Values estimated by a neural network for known or invented materials (not simulated directly)

When Pd8Mg5Th2Y4Nd2 [I4mm] is calculated with ML-GGA-PBEsol, the bulk modulus is 73 GPa. When LaSc6B2WN4 [P-43m] is calculated with ML-r²SCAN, the bulk modulus is 156 GPa.